Estimated by a model fitted to DFT

Pm-3m TiRe(100)/Pm-3m ZrRu(100) junction by surrogate r2SCAN+rVV10 -> ideal work of separation (W_sep) 5.7 J m⁻²
P6_3/mmc MoS2(0001)/Fm-3m KH(110) junction by surrogate r2SCAN+rVV10 -> ideal work of separation (W_sep) 0.31 J m⁻²
I4/mmm WSi2(110)/R-3m Pt2Te3(0001) junction by surrogate r2SCAN+rVV10 -> ideal work of separation (W_sep) 1.2 J m⁻²
Fm-3m TaN(100) on P4/nmm LaOBr(001) by surrogate r2SCAN+rVV10 (remark: this method failed a lab check: work of separation) -> ideal work of separation (W_sep) 0.47 J m⁻²
P-6m2 WN(0001)/P4/nmm ZrSiSe(001) junction by surrogate r2SCAN+rVV10 -> ideal work of separation (W_sep) 1.67 J m⁻²
Pd(111) on SrF2(110) (fluorite structure) by surrogate r2SCAN+rVV10 (remark: this method failed a lab check: a work of adhesion's change between two substrates) -> separation work 0.58 J m⁻²
Ca(001) coating on Ta-terminated Ta2N(10−11) (ε-Fe2N structure) by surrogate r2SCAN+rVV10 (remark: this method has passed no lab check, and failed one on pairs that react) -> separation work 2.51 J m⁻²
P6_3/mmc AlTi4N3(0001)/Fm-3m TiN(100) junction by surrogate r2SCAN+rVV10 -> ideal work of separation (W_sep) 3.15 J m⁻²